Machine-learning estimates, not calculations

At the ML-HSE06 level, the complex formed by a S dopant on an O site and interstitial C in monoclinic HfO2 (P2_1/c, no. 14) shows a binding energy of the complex (energy released on pairing) for S_O^{2+} + C_i^{4+} ⇌ (S_O-C_i)^{6+} of -0.99 eV.